Estimates for ideal, clean interfaces

Task: estimate the ML-estimated r²SCAN+rVV10 result for cubic YB6(110) on top of fcc Ag(100).
Answer: ideal work of separation 1.96 J m-2

Task: estimate the ML-estimated r²SCAN+rVV10 result for hexagonal Pt2B(10-10) on top of rock-salt LiF(100) (remark: this method failed a lab check: work of separation).
Answer: ideal work of separation 0.52 J m-2

Task: estimate the ML-estimated r²SCAN+rVV10 result for hexagonal V2AlC(0001) on top of hexagonal Mg(10-11).
Answer: ideal work of separation 2.95 J m-2

Task: estimate the ML-estimated r²SCAN+rVV10 result for hexagonal CdS(11-20) on top of spinel ZnAl2S4(110).
Answer: ideal work of separation 0.57 J m-2

Task: estimate the ML-estimated r²SCAN+rVV10 result for cubic LaRu2(100) on top of WC-type MoP(0001).
Answer: ideal work of separation 4.13 J m-2

Q: What does ML-estimated r²SCAN+rVV10 give for the fluorite-type CoSi2(110)/V(110) interface (remark: this method has passed no lab check, and failed one on pairs that react)?
A: The ideal work of separation is 4.64 J m-2.

Q: What does ML-estimated r²SCAN+rVV10 give for F-43m ZrCoBi(100) on Pm-3m Na3OCl(100)?
A: The ideal work of separation is 1.58 J m-2.

Task: estimate the ML-estimated r²SCAN+rVV10 result for orthorhombic LaScO3(001) on top of cubic NaCl(110).
Answer: ideal work of separation 0.91 J m-2

Q: What does ML-estimated r²SCAN+rVV10 give for hexagonal TaSi2(0001) on top of cubic Co2MnSi(111)?
A: The ideal work of separation is 4.54 J m-2.

Task: estimate the ML-estimated r²SCAN+rVV10 result for B2 VTc(111) on top of orthorhombic Cu3Sn(021).
Answer: ideal work of separation 3.74 J m-2

Q: What does ML-estimated r²SCAN+rVV10 give for La(111) on Y2SiO5(001) (X2 oxyorthosilicate structure) (remark: this method failed a lab check: a work of adhesion's change between two substrates)?
A: The ideal work of separation is 1.39 J m-2.

Task: estimate the ML-estimated r²SCAN+rVV10 result for Fm-3m NaH(100) on P63/mmc Mg3BN3(10-10).
Answer: ideal work of separation 0.87 J m-2

Task: estimate the ML-estimated r²SCAN+rVV10 result for cubic MgPd(110) on top of orthorhombic ZrGe2(010).
Answer: ideal work of separation 2.47 J m-2

Task: estimate the ML-estimated r²SCAN+rVV10 result for cubic TiRu(110) on top of orthorhombic BaAg2(112).
Answer: ideal work of separation 2.32 J m-2

Q: What does ML-estimated r²SCAN+rVV10 give for trigonal SrMg2N2(0001) on top of monoclinic Sc2Si2O7(110)?
A: The ideal work of separation is 0.99 J m-2.

Q: What does ML-estimated r²SCAN+rVV10 give for MAX-phase Ti2AlN(10-10) on top of rock-salt TbTe(100)?
A: The ideal work of separation is 1.06 J m-2.

Q: What does ML-estimated r²SCAN+rVV10 give for the fluorite-type CaF2(110)/NiAl(110) interface (remark: this method failed a lab check: a work of adhesion's change between two substrates)?
A: The ideal work of separation is 0.69 J m-2.

Task: estimate the ML-estimated r²SCAN+rVV10 result for cubic LaMg(100) on top of chalcopyrite-type CuPN2(101) (remark: this method failed a lab check: work of separation).
Answer: ideal work of separation 3.76 J m-2

Q: What does ML-estimated r²SCAN+rVV10 give for orthorhombic ScAlN2(010) [wurtzite (10-10)] on top of SiO2(001) [P4_12_12]?
A: The ideal work of separation is 2.84 J m-2.

Task: estimate the ML-estimated r²SCAN+rVV10 result for P4132 Ta3Al2C(100) on Pbcn W2C(111).
Answer: ideal work of separation 5.43 J m-2

Task: estimate the ML-estimated r²SCAN+rVV10 result for Pnma BiCuS2(001) on P21/c TaON(111).
Answer: ideal work of separation 0.77 J m-2

Q: What does ML-estimated r²SCAN+rVV10 give for P63/mmc Hf(0001) on Fd-3m Si(110) (remark: this method failed a lab check: work of separation)?
A: The ideal work of separation is 3.68 J m-2.

Task: estimate the ML-estimated r²SCAN+rVV10 result for P63/mmc Ti3SiC2(0001) on P63/mmc Mo2GaC(0001).
Answer: ideal work of separation 6.06 J m-2

Q: What does ML-estimated r²SCAN+rVV10 give for fcc Ag(110) on top of zinc-blende AlSb(110) (remark: this method failed a lab check: work of separation)?
A: The ideal work of separation is 1.13 J m-2.

Q: What does ML-estimated r²SCAN+rVV10 give for Fm-3m Cu(111) on C2/m Sr2Ru3O10(100)?
A: The ideal work of separation is 1.5 J m-2.

Q: What does ML-estimated r²SCAN+rVV10 give for cubic ZrB12(111) on top of hexagonal Ti2AlC(0001)?
A: The ideal work of separation is 8.28 J m-2.

Q: What does ML-estimated r²SCAN+rVV10 give for α-SrTa2O6(100) on top of rock-salt KH(110)?
A: The ideal work of separation is 0.91 J m-2.

Q: What does ML-estimated r²SCAN+rVV10 give for tetragonal Bi2O2Se(103) on top of rhombohedral KLuS2(10-14)?
A: The ideal work of separation is 1.02 J m-2.

Q: What does ML-estimated r²SCAN+rVV10 give for monoclinic MoO2(010) on top of cubic SrTe(100) (remark: this method failed a lab check: work of separation)?
A: The ideal work of separation is 0.67 J m-2.

Q: What does ML-estimated r²SCAN+rVV10 give for rock-salt NdS(100) on top of cubic TiC(100)?
A: The ideal work of separation is 1.26 J m-2.

Q: What does ML-estimated r²SCAN+rVV10 give for cubic LaSe(100) on top of cubic RuAl(111)?
A: The ideal work of separation is 2.81 J m-2.

Task: estimate the ML-estimated r²SCAN+rVV10 result for Pa-3 PdAs2(100) on R-3m KNdS2(10-14) (remark: this method failed a lab check: work of separation).
Answer: ideal work of separation 0.63 J m-2